Q: What does ML-r²SCAN+rVV10 give for a film of W(110) on SnO$_2$(100) (remark: this method failed a lab check)?
A: The ideal work of separation (W$_{sep}$) is 3.65 J/m².

Q: What does ML-r²SCAN+U and PBEsol+U give for monoclinic Cu$_2$MnSnO$_4$ (C2/m)?
A: The ε$_{inf}$ is 5.88.

Task: estimate the ML-r²SCAN, quasi-harmonic to first order result for orthorhombic PuMnPd$_2$ (Cmcm).
Answer: average linear CTE at 300 K (r2SCAN) 14.4 ppm/°C

Q: What does ML-r²SCAN with HSE06 band edges give for H in an interstitial position in orthorhombic Lu$_2$ZrO$_5$ (Cmcm) (under the most favorable growth conditions for the defect) (remark: further charges may be stable)?
A: The defect formation enthalpy with the Fermi energy at midgap is 0.81 eV.

Q: What does ML-r2SCAN meta-GGA give for a-La$_{0.63}$W$_{0.28}$Si$_{0.09}$O$_{1.96}$ (remark: a learned potential made the glass)?
A: The ε(0) is 18.5.

Task: estimate the ML-r2SCAN meta-GGA result for the a-ZrO$_2$–largely disordered SrZr interface (remark: a learned potential made the glass; this method failed a lab check).
Answer: effective work function 3.52 eV

Q: What does ML-r2SCAN meta-GGA give for a (110) slab of orthorhombic CsZnPO$_4$ (cesium zinc orthophosphate) (Pna2$_1$) (from the bulk band edges)?
A: The IP is 6.21 eV.

Q: What does ML-r²SCAN+rVV10 give for amorphous Si67H14Fe19 at 2.498 g/cm³ (remark: a learned potential made the glass)?
A: The elastic modulus is 141 GPa.

Task: estimate the ML-HSE06 hybrid DFT result for monoclinic V$_2$W$_2$O$_9$ (C2/c).
Answer: predicted band gap E$_g$ 1.98 eV

Q: What does ML-r²SCAN with HSE06 band edges give for the AuPb$_2$/Si(001) interface (remark: this method failed a lab check)?
A: The n-SBH is 0.66 eV.

Task: estimate the ML-r2SCAN meta-GGA result for the (001) surface of Y2Zn3 (Immm).
Answer: work function 2.67 eV

Q: What does ML-r²SCAN with HSE06 band edges give for Na replacing Ga in orthorhombic Ga$_2$AlN$_3$ (Imm2) (under the most favorable growth conditions for the defect) (remark: further charges may be stable)?
A: The defect formation enthalpy with the Fermi energy at midgap is 4.44 eV.